Estimated by a model fitted to DFT

compound	theory	remark	work per unit area to separate the interface into two free surfaces [J m⁻²]
I4/mcm SrS2(112) on I41/amd NbBO4(110)	ML-predicted r2SCAN+rVV10	-	0.7
cubic Nb$_3$Pt(111) deposited on hexagonal MoTe$_2$(0001)	ML-predicted r2SCAN+rVV10	this method failed a lab check: work of separation	1.5
CsCl-type YbIn(100) deposited on orthorhombic V$_2$B$_3$(010)	ML-predicted r2SCAN+rVV10	-	3.1
cubic TiC(100) deposited on cubic Cs$_2$TeBr$_6$(100)	ML-predicted r2SCAN+rVV10	this method failed a lab check: work of separation	0.2
Chevrel-phase Mo$_3$Te$_4$(10$\bar{1}$1) deposited on MAX-phase Zr$_2$InN(0001)	ML-predicted r2SCAN+rVV10	-	2.2
I4/mcm Hf2Si(001) on Pa-3 MgSe2(100)	ML-predicted r2SCAN+rVV10	this method failed a lab check: work of separation	3.6
tetragonal Ti$_4$O$_5$(001) deposited on tetragonal TiSb$_2$(110)	ML-predicted r2SCAN+rVV10	-	1.7
P4/mbm Hf3Si2(110) on Fd-3m Gd2Ti2O7(110)	ML-predicted r2SCAN+rVV10	this method failed a lab check: work of separation	2.9
cubic TmAu(111) deposited on hexagonal Li$_3$As(0001)	ML-predicted r2SCAN+rVV10	this method failed a lab check: work of separation	1.2
delafossite PtCoO$_2$(0001) deposited on rhombohedral MgPdF$_6$(0001)	ML-predicted r2SCAN+rVV10	this method failed a lab check: work of separation	4.2
P6/mmm ZrB2(0001) on P4/mmm FePt(101)	ML-predicted r2SCAN+rVV10	-	4.6
P-6m2 WC(10-11) on P63/mmc Cd(10-11)	ML-predicted r2SCAN+rVV10	-	2.4
cubic ZrIr$_3$(110) deposited on fluorite-type PtIn$_2$(110)	ML-predicted r2SCAN+rVV10	-	3.3
hexagonal Mg(10$\bar{1}$0) deposited on cubic LaH$_2$(111)	ML-predicted r2SCAN+rVV10	-	1.1
Pm-3m Ni3Si(111) on P21/c MoO2(100)	ML-predicted r2SCAN+rVV10	-	1.8
cubic NbO(100) deposited on cubic InP(100)	ML-predicted r2SCAN+rVV10	this method failed a lab check: work of separation	3.2